Estimated by a model fitted to DFT

Q: What does ML-predicted r²SCAN+rVV10 give for cubic GaN (110) deposited on orthorhombic SrTa$_{2}$O$_{6}$ (001)?
A: The work of separation per unit area is 1.22 J/m².

Q: What does ML-predicted r²SCAN+rVV10 give for hexagonal AlB$_{2}$ (10$\bar{1}$1) deposited on orthorhombic GeS (100) (remark: this method failed a lab check: work of separation)?
A: The work of separation per unit area is 0.64 J/m².

Q: What does ML-predicted r²SCAN+rVV10 give for hexagonal ZrB$_{2}$ (0001) deposited on tetragonal OsAl$_{2}$ (001) (remark: this method failed a lab check: work of separation)?
A: The work of separation per unit area is 3.95 J/m².

Task: estimate the ML-predicted r²SCAN+rVV10 result for cubic CsBr (110) deposited on tetragonal AgAlSe$_{2}$ (101).
Answer: work of separation per unit area 0.35 J/m²

Task: estimate the ML-predicted r²SCAN+rVV10 result for orthorhombic CrB$_{4}$ (101) deposited on cubic Cu$_{3}$NbSe$_{4}$ (110) (remark: this method failed a lab check: work of separation).
Answer: work of separation per unit area 1.18 J/m²

Task: estimate the ML-predicted r²SCAN+rVV10 result for hexagonal Mg (0001) deposited on rhombohedral Sr$_{2}$NI (11$\bar{2}$0) (remark: this method failed a lab check: work of separation).
Answer: work of separation per unit area 0.66 J/m²

Task: estimate the ML-predicted r²SCAN+rVV10 result for orthorhombic PdGe (101) deposited on rhombohedral KSmS$_{2}$ (10$\bar{1}$4) (remark: this method failed a lab check: work of separation).
Answer: work of separation per unit area 0.84 J/m²

Task: estimate the ML-predicted r²SCAN+rVV10 result for F-43m AlAs(110) on I4mm BaSrTi2O6(100) [perovskite (110)].
Answer: work of separation per unit area 1.56 J/m²

Task: estimate the ML-predicted r²SCAN+rVV10 result for monoclinic TaAs$_{2}$ (10$\bar{1}$) deposited on orthorhombic Cu$_{3}$Al (021).
Answer: work of separation per unit area 1.84 J/m²

Task: estimate the ML-predicted r²SCAN+rVV10 result for Mg (0001) on V$_{2}$C (111) (remark: this method has passed no lab check, and failed one on pairs that react).
Answer: interface separation energy 2.38 J/m²

Task: estimate the ML-predicted r²SCAN+rVV10 result for orthorhombic Ti$_{6}$Ge$_{5}$ (010) deposited on cubic Pb (111).
Answer: work of separation per unit area 1.63 J/m²

Task: estimate the ML-predicted r²SCAN+rVV10 result for Im-3m Na(110) on Fm-3m Cu(100).
Answer: work of separation per unit area 1.27 J/m²

Task: estimate the ML-predicted r²SCAN+rVV10 result for cubic LiTl (100) deposited on rhombohedral AlF$_{3}$ (10$\bar{1}$4) (remark: this method failed a lab check: work of separation).
Answer: work of separation per unit area 0.95 J/m²

Task: estimate the ML-predicted r²SCAN+rVV10 result for trigonal V$_{6}$C$_{5}$ (0001) deposited on trigonal MgBr$_{2}$ (0001) (remark: this method failed a lab check: work of separation).
Answer: work of separation per unit area 0.2 J/m²

Q: What does ML-predicted r²SCAN+rVV10 give for P63/mmc Ti2AlN(0001) on Fm-3m RbI(110) (remark: this method failed a lab check: work of separation)?
A: The work of separation per unit area is 0.55 J/m².

Task: estimate the ML-predicted r²SCAN+rVV10 result for cubic Li (110) deposited on cubic TbZn (110).
Answer: work of separation per unit area 1.57 J/m²